Machine-learning estimates, not calculations

| formula | method | remark | work of interfacial separation [J/m²] |
|---|---|---|---|
| I41/amd WB(001) on Pm-3n V3Sn(100) | ML-estimated r²SCAN+rVV10 | - | 4.18 |
| IrSi(101)/ScCl3(0001) stack | ML-estimated r²SCAN+rVV10 | this method failed a lab check: work of separation | 0.27 |
| NiSb(10-10)/NbP(001) stack | ML-estimated r²SCAN+rVV10 | - | 2.6 |
| Pm-3m SrTiO3(110) on P-3m1 Ho2O2Se(01-11) | ML-estimated r²SCAN+rVV10 | - | 0.95 |
| Pt2Si(100)/InSe(0001) (P63/mmc) stack | ML-estimated r²SCAN+rVV10 | this method failed a lab check: work of separation | 0.55 |
| Pm-3m TmTl(110) on P42/mnm RuO2(100) | ML-estimated r²SCAN+rVV10 | - | 3.76 |
| Mo2B(001)/BiI3(0001) stack | ML-estimated r²SCAN+rVV10 | this method failed a lab check: work of separation | 1.43 |
| MgAu(111)/ScPt(110) stack | ML-estimated r²SCAN+rVV10 | - | 2.04 |
| bcc W(100)/V2AlC(0001) stack | ML-estimated r²SCAN+rVV10 | - | 5.33 |
| CaGa4O7(100)/AgScSe2(10-12) stack | ML-estimated r²SCAN+rVV10 | - | 1.16 |
| SrGd2O4(001)/SnF3(110) stack | ML-estimated r²SCAN+rVV10 | - | 1.24 |
| BeO(11-20)/AlTaO4(001) stack | ML-estimated r²SCAN+rVV10 | - | 0.3 |